orthorhombic Pt₄Co (Fmmm)
functional: ML-r2SCAN meta-GGA
predicted band gap: 0.0 eV

monoclinic CaMgP₄O₁₂ (C2/c), at 300 K
functional: ML-r2SCAN+U
phonon thermal conductivity of the isotopically pure crystal: 2.0 W m⁻¹ K⁻¹

monoclinic Ag₂HfTe₃ (C2/m), (201̄) facet
functional: ML-r2SCAN+rVV10
ionization potential (IP): 5.1 eV

hexagonal copper(II) orthovanadate (P6̄m2), (112̄1) facet, from the bulk band edges
functional: ML-HSE06 hybrid DFT
ionization potential (IP): 8.0 eV

tetragonal EuIr₂Au₂ (I4/mmm)
functional: ML-r2SCAN meta-GGA
remark: without LO-TO splitting
maximum zone-center phonon frequency (no LO-TO splitting): 191 cm-1

AgV2Te4 (R3)
functional: ML-r2SCAN+rVV10
E_form: -0.4 eV/atom

triclinic NiIn₂Se₄ (P1)
functional: ML-r2SCAN+rVV10
predicted band gap: 0.5 eV

a-ZrO₂ covered by Au₃Ba
functional: ML-r2SCAN meta-GGA
remark: a learned potential made the glass
unrelaxed work of separation: 1.5 J/m^2

Al(100) contact to ML MoSSe (S side down)
functional: ML-r2SCAN+rVV10 with HSE06 band edges
remark: this method failed a lab check
electron barrier height: 0.4 eV

interface of YInO₃ with KTaₓNb₁₋ₓO₃ (x = 0.75) on KTa₀.₂₅Nb₀.₇₅O₃(001)
functional: an ML model of a dielectric-dependent hybrid with spin–orbit coupling
remark: this method failed a lab check
valence-band edge of YInO₃ above that of KTa₀.₇₅Nb₀.₂₅O₃: 0.1 eV

Pm-3m ScAl3(100) on Pnma NiSi(011)
functional: ML-r2SCAN+rVV10
remark: this method failed a lab check
ideal work of separation: 2.7 J/m^2

interface of β-(InₓGa₁₋ₓ)₂O₃ (x = 0.125) with β-(InₓGa₁₋ₓ)₂O₃ (x = 0.25) on β-Al₀.₅In₀.₂₅Ga₁.₂₅O₃(001)
functional: an ML model of a dielectric-dependent hybrid with spin–orbit coupling
remark: this method failed a lab check
conduction-band edge of β-In₀.₅Ga₁.₅O₃ above that of β-In₀.₂₅Ga₁.₇₅O₃: -0.2 eV